# A fitted model's guesses for possibly hypothetical materials

* AlxGa1−xP (x = 0.3125)/GaAs, coherently strained to (001)-oriented GaAs: ML-HSE06 with spin–orbit coupling (remark: this method failed a lab check) ΔE_v (first layer relative to the second layer) -0.5 eV
* CdxMg1−xS (x = 0.125)/MgS1−xSex (x = 0.0625), coherently strained to (001)-oriented ZnSe: ML-HSE06 with spin–orbit coupling (remark: this method failed a lab check) ΔE_v (first layer relative to the second layer) 0.0 eV
* Hg0.5625Zn0.4375Se/In0.875Al0.125As0.5Sb0.5 on InP(001): ML-HSE06 with spin–orbit coupling (remark: this method failed a lab check) ΔE_v (first layer relative to the second layer) -1.0 eV
* AlxGa1−xSb (x = 0.375)/AlAs1−xSbx (x = 0.75), coherently strained to (001)-oriented InP: ML-HSE06 with spin–orbit coupling (remark: this method failed a lab check) ΔE_v (first layer relative to the second layer) 0.5 eV
* Si/In0.875Ga0.125As on InP(110): ML-HSE06 with spin–orbit coupling (remark: this method failed a lab check) ΔE_v (first layer relative to the second layer) -0.1 eV
* InxGa1−xP (x = 0.5)/AlSb, coherently strained to (001)-oriented GaAs: ML-HSE06 with spin–orbit coupling (remark: this method failed a lab check) ΔE_v (first layer relative to the second layer) -1.2 eV
* Si0.90625Ge0.09375/Si on Si(001): ML-HSE06 with spin–orbit coupling (remark: this method failed a lab check) ΔE_v (first layer relative to the second layer) 0.1 eV
* Al0.75Ga0.25P0.25Sb0.75/InxAl1−xAs (x = 0.9375), coherently strained to (001)-oriented GaSb: ML-HSE06 with spin–orbit coupling (remark: this method failed a lab check) ΔE_v (first layer relative to the second layer) 0.2 eV
* Al0.125Ga0.875N/In0.25Al0.3125Ga0.4375N on Al0.1875Ga0.8125N(0001): ML-HSE06 with spin–orbit coupling (remark: this method failed a lab check) ΔE_v (first layer relative to the second layer) -0.2 eV
* InAs1−xPx (x = 0.0625)/Hg0.5Cd0.5Se0.625Te0.375, coherently strained to (001)-oriented GaSb: ML-HSE06 with spin–orbit coupling (remark: this method failed a lab check) ΔE_v (first layer relative to the second layer) 0.0 eV
* Cd0.25Mg0.75S0.0625Te0.9375/CdxMg1−xTe (x = 0.125), coherently strained to (001)-oriented CdTe: ML-HSE06 with spin–orbit coupling (remark: this method failed a lab check) ΔE_v (first layer relative to the second layer) 0.1 eV
* Al0.0625Ga0.9375As0.3125P0.6875/In0.8125Ga0.1875As0.6875P0.3125, coherently strained to (001)-oriented InP: ML-HSE06 with spin–orbit coupling (remark: this method failed a lab check) ΔE_v (first layer relative to the second layer) 0.1 eV
* InxGa1−xAs (x = 0.1875)/GaAs, coherently strained to (001)-oriented GaP: ML-HSE06 with spin–orbit coupling (remark: this method failed a lab check) ΔE_v (first layer relative to the second layer) 0.1 eV
* In0.625Ga0.375As0.6875P0.3125/In0.4375Ga0.5625P on GaAs0.5P0.5(001): ML-HSE06 with spin–orbit coupling (remark: this method failed a lab check) ΔE_v (first layer relative to the second layer) 0.6 eV
* Al0.8125Ga0.1875As0.1875Sb0.8125/ZnxMg1−xSe (x = 0.9375), coherently strained to (110)-oriented InP: ML-HSE06 with spin–orbit coupling (remark: this method failed a lab check) ΔE_v (first layer relative to the second layer) 1.4 eV
* In0.375Ga0.625As0.8125Sb0.1875/InxGa1−xAs (x = 0.5625), coherently strained to (110)-oriented InP: ML-HSE06 with spin–orbit coupling (remark: this method failed a lab check) ΔE_v (first layer relative to the second layer) 0.2 eV